Surrogate-model predictions for materials that may not exist (not simulated directly)

When the (110) surface plane of orthorhombic Nb$_{2}$Rh$_{5}$Si in Pbam is calculated with ML-r²SCAN, the work function is 4.45 eV.

When the (10-11) surface plane of rhombohedral CaPt$_{3}$ in R-3m is calculated with ML-r²SCAN, the work function is 3.43 eV.

When the (100) surface plane of monoclinic Pd$_{3}$Ag$_{8}$ in C2/m is calculated with ML-r²SCAN, the work function is 4.47 eV.

When the (111) surface of YAl4 in I4/mmm is calculated with ML-r2SCAN+rVV10, the work function is 4.09 eV.